Machine-learning estimates for materials that may not exist (not calculations)

ML-r2SCAN+rVV10 predicts that glassy 69.8SiO₂-26SrO-4.2La₂O₃ (mol%) (remark: a learned potential made the glass) has a ΔEf of -3.17 eV atom⁻¹.

an ML model of the study of adsorption in HSE06+D4 (starting from r2SCAN+rVV10's structures) predicts that a (0 1 1)-oriented surface of Be₄TeS₃ (Imm2) has a ΔE_ads(CO) at the HSE06-D4 level of -0.81 eV.

ML-r2SCAN+rVV10 with HSE06 band edges predicts that Pb(111)/Si₃N₄(0001) (α-silicon nitride structure) has a Schottky barrier to the conduction band of 3.95 eV.

ML-rev-vdW-DF2 gives SnTa₄Nb₄O₂₁ (P2/c) a formation energy of -2.77 eV atom⁻¹.

ML-r2SCAN meta-GGA gives a (2 2 1)-oriented surface of NaMoO₃ (Pm3̄m) an E_surf of 1.31 J/m^2.

ML-r2SCAN meta-GGA predicts that Co2HfGa (Fm-3m) has a shear modulus of elasticity of 98 GPa.

ML-r2SCAN meta-GGA gives a-SiO₂/(Gd,Ag)Ox/a-HfO₂ (Gd:Ag = 75:25 in the interlayer) (remark: a learned potential made the glass; this method failed a lab check; the HfO2 is largely crystalline) a Vth change of -0.717 V.

ML-r2SCAN meta-GGA predicts that Fe₅Pd₄O₁₄ (P4) has a compression modulus of 182 GPa.

ML-r2SCAN meta-GGA predicts that MgBe₃Si₄Ag₈S₁₆ (I4̄) (remark: without LO-TO splitting) has a highest-frequency Γ mode without LO–TO splitting of 572 cm^-1.

ML-r2SCAN meta-GGA predicts that BaYZr₂ (Pmmm) has a predicted bandgap energy of 0.00 eV.

ML-r2SCAN meta-GGA predicts that Ca₈Sc₇TlO₂₄ (Pm) has a shear modulus of elasticity of 71 GPa.

ML-r2SCAN+U gives MgCaFeNbO₆ (F4̄3m) a hole mass of 1.83 m_e.

ML-r2SCAN meta-GGA predicts that Cu2InAlSe4 (I-4) has an isotropic average of the lattice thermal conductivity tensor at 300 K without isotopic disorder (phonon Boltzmann equation, r2SCAN meta-GGA) of 5.3 W m-1 K-1.

ML-r2SCAN meta-GGA gives CeFe₉Co₄Si₁₃ (C2/m) a formation energy of -0.36 eV atom⁻¹.

ML-r2SCAN meta-GGA predicts that a (0 0 1)-oriented surface of zinc silicon arsenide (I4̄2d) (from the bulk band edges) has an ionisation energy of 5.43 eV.

ML-r2SCAN+rVV10 gives t-ZrO₂(001)/cubic AlAs(110) (remark: this method failed a lab check) a work per unit area to separate the interface into two free surfaces of 1.17 J/m^2.